crystal, space group, theory, remark, result
amorphous ZrO₂-Nb₂O₅-SiO₂ (molar ratio 47.9:19.8:32.3), -, ML-r2SCAN+rVV10, a learned potential made the glass, formation energy -3.2 eV/atom
KSr5GeAs5, Pmn21, ML-r²SCAN, -, predicted band gap 0.8 eV